Cr3Ge deposited on InGaP2(001); ML-r2SCAN with HSE06 band edges (remark: this method failed a lab check); Φ_Bn: 0.83 eV
MnCo4Cu2GeO10 (space group C2/m, No. 12); ML-r2SCAN+U; modulus of rigidity (G): 66 GPa
La2Si5Ga3 (space group Ibam, No. 72); ML-DFT-r2SCAN; formation energy: -0.40 eV per atom
Mg4Pd2InAl (space group P-6m2), (11-22) surface; ML-DFT-r2SCAN; *NH3 adsorption energy ΔE from r2SCAN: -0.87 eV
Hf2VGeAsO9 (space group P-31c); ML-r2SCAN+U; electron effective mass m*: 4.1 m_e
Y3ZnGa2 (space group P4/mmm), (001) surface; ML-DFT-r2SCAN; vacuum work function: 3.95 eV
amorphous Si56B37Ge7 oxide; ML-r2SCAN with HSE06's shift (remark: a learned potential made the glass; this method failed a lab check); predicted Tauc gap: 6.95 eV
Cu4Si3 (space group Pnma, No. 62); ML-DFT-r2SCAN (remark: without LO-TO splitting); highest optical phonon frequency at Γ: 403 1/cm
Ba2Ta5O9 (2 0 1) surface (space group P4/mmm, No. 123); ML-DFT-r2SCAN; surface formation energy: 1.54 J m-2
cubic VN(100) with a cubic InP(110) overlayer; ML-r2SCAN+rVV10 (remark: this method failed a lab check); work of interfacial separation: 0.81 J m-2
Pbcn Mo2C(101) on I41/a CaWO4(101); ML-r2SCAN+rVV10 with HSE06 band edges (remark: this method failed a lab check); Φ_Bn: 1.07 eV
InGaSb (In content 18.75%)/In0.4375Al0.4375Ga0.125As, coherently strained to (110)-oriented InP; ML-HSE06+SOC (remark: this method failed a lab check); valence band offset ΔE_v (positive if lower in In0.4375Al0.4375Ga0.125As): 1.22 eV
Te0.66S0.16Sb0.11Se0.07 glass; an ML model of a learned potential; dens.: 5.39 g/cm^3
Se0.84Ga0.16 glass; an ML model of a learned potential; dens.: 4.28 g/cm^3
Dy2O3 (space group P-3m1, No. 164); ML-r2SCAN+rVV10 (remark: 4f levels left out); predicted energy gap: 4.72 eV
crystalline Nb3TiN4 gate electrode on amorphous HfSiO4, with 2 interfacial O atoms per nm²; ML-DFT-r2SCAN (remark: a learned potential made the glass; this method failed a lab check); WF_eff: 4.81 eV
Si0.4375Ge0.5Sn0.0625/Si, coherently strained to (001)-oriented Si0.5Ge0.5; ML-HSE06+SOC (remark: this method failed a lab check); conduction band offset ΔE_c (positive if lower in Si0.4375Ge0.5Sn0.0625): -0.48 eV
Be19N12O (10-10) surface (space group P6_3/mmc, No. 194); ML-DFT-r2SCAN; ionisation energy: 4.84 eV
Cu5SnMoS7 (space group P-43m); ML-DFT-r2SCAN; formation energy: -0.44 eV per atom
Nb3Ga deposited on GaAs(100); ML-DFT-r2SCAN; interfacial energy γ: 0.54 J m-2
In0.75Ga0.25As0.625P0.375/AlAs, coherently strained to (001)-oriented GaAs; ML-HSE06+SOC (remark: this method failed a lab check); valence band offset ΔE_v (positive if lower in AlAs): 0.61 eV
Te0.5Ge0.37Sb0.13 glass; ML-r2SCAN+rVV10 (remark: a learned potential made the glass); formation energy per atom: 0.07 eV per atom
Hf0.86Ta0.09Zr0.05O2.04 glass; ML-r2SCAN+rVV10 (remark: a learned potential made the glass); formation energy per atom: -3.67 eV per atom
Ca6As2PClF2 (space group P-3m1, No. 164); ML-GW (G0W0 from r2SCAN); predicted energy gap: 2.52 eV